# Neural-network predictions for real and hypothetical materials (not first-principles results)

ML-r2SCAN meta-GGA run on Ba3Sr6Al9Si2P4 (space group Cccm) finished: plasma energy ħω_p = 1.72 eV
ML-r2SCAN+rVV10 run on Pb1 Tb4 Te3 (space group Pm3̄m, cubic) finished: plasma energy ħω_p = 4.08 eV